A Zr atom occupying a F lattice site in 4M-yttrium fluoroselenide was studied in ML-r2SCAN with HSE06 band edges (remark: further charges may be stable), where its acceptor level (0/-) above Ev equals 2.27 eV.

Within ML-hybrid DFT (HSE06), a Si vacancy in silicon nitride (space group P31c, no. 159) (remark: further charges may be stable) is found to have an acceptor level (0/-) above Ev of 1.85 eV.

A Cr atom occupying a Sn lattice site in Fe2ZnSnTe4 (space group I-42m, no. 121) was studied in ML-hybrid DFT (HSE06) (remark: further charges may be stable), where its acceptor level (0/-) above Ev equals 0.44 eV.

Within ML-r2SCAN with HSE06 band edges, a native P interstitial in ordered AlAs0.5P0.5 (space group P-4m2, no. 115) (remark: further charges may be stable) is found to have an acceptor level (0/-) above Ev of 1.23 eV.

Within ML-hybrid DFT (HSE06), a Cl atom occupying an O lattice site in NaLi3SiO4 (space group I41/a, no. 88) (remark: further charges may be stable) is found to have an acceptor level (0/-) above Ev of 5.53 eV.

Within ML-hybrid DFT (HSE06), a Cl atom occupying an O lattice site in yttrium niobate (space group C2/c, no. 15) (remark: further charges may be stable) is found to have an acceptor level (0/-) above Ev of 4.29 eV.

Li vacancy in Rb2LiSn4 (space group P-1) was studied in ML-DD-RSH-CAM (remark: further charges may be stable), where its acceptor level (0/-) above Ev equals 0.09 eV.

P on Se's site in CdGaPSe (space group P4/m) was studied in ML-hybrid DFT (HSE06) (remark: further charges may be stable), where its acceptor level (0/-) above Ev equals 0.42 eV.

Substitutional Te in selenium (space group R-3, no. 148) was studied in ML-hybrid DFT (HSE06) (remark: further charges may be stable), where its acceptor level (0/-) above Ev equals 1.47 eV.

A Si atom occupying a Pa lattice site in LiPaUO6 (space group C2/c, no. 15) was studied in ML-r2SCAN with HSE06 band edges (remark: further charges may be stable), where its acceptor level (0/-) above Ev equals 2.65 eV.

Within ML-r2SCAN+rVV10 with HSE06 band edges, an I atom occupying a Te lattice site in BiSiTe3 (space group R-3, no. 148) (remark: further charges may be stable) is found to have an acceptor level (0/-) above Ev of 1.15 eV.

A vanadium atom occupying a Si lattice site in spodumene (LiAlSi2O6) was studied in ML-hybrid DFT (HSE06) (remark: further charges may be stable), where its acceptor level (0/-) above Ev equals 4.49 eV.

Within ML-r2SCAN with HSE06 band edges, a native F interstitial in Ra2InSb2F (space group P42/mcm, no. 132) (remark: further charges may be stable) is found to have an acceptor level (0/-) above Ev of 0.19 eV.

Within ML-r2SCAN with HSE06 band edges, F on S's site in Li4P2S6 (space group P-3m1) (remark: further charges may be stable) is found to have an acceptor level (0/-) above Ev of 1.66 eV.

Li on Sr's site in SrTa2Te6 (space group P21/c) was studied in ML-DD-RSH-CAM (remark: further charges may be stable), where its acceptor level (0/-) above Ev equals 0.02 eV.

A Cl atom occupying a S lattice site in ordered ZnSe0.5S0.5 (space group P-4m2, no. 115) was studied in ML-r2SCAN with HSE06 band edges (remark: further charges may be stable), where its acceptor level (0/-) above Ev equals 2.79 eV.